Al2 Ir4 Mn1 Ni1 (I$\bar{4}$3d) | ML-r²SCAN | density 15 g/cm³
Bi1 Cu2 S4 (P3$_{1}$12) | ML-r²SCAN | widest phonon gap 35 cm-1
Ba2 Mn1 Sr1 (Immm) | ML-r2SCAN+rVV10 | least unscreened plasma energy over polarisations 1.4 eV
CuCoAuSe3 (P2/m) | ML-r2SCAN+rVV10 | interband ε2 (3 eV) 10
VP2 (C2/m) | ML-r²SCAN | magnetic moment 0.00 μB/atom
Ga1 Pt8 Sr3 (R3m) | ML-r²SCAN | cohesive energy 5.3 eV/atom
C11 Ca4 La6 Ni7 Pd1 (P4/mmm) | ML-r²SCAN | permittivity at 633 nm (ε1) 1
Al3 Ni1 Pd2 Y3 (I4/mmm) | ML-r²SCAN | colour CIELAB (L*) 78